Estimated by a model fitted to DFT

* Cd(0001) in contact with Hf-terminated HfB2(0001): surrogate r²SCAN+rVV10 (remark: this method has passed no lab check, and failed one on pairs that react) ideal work of separation 3.1 J/m^2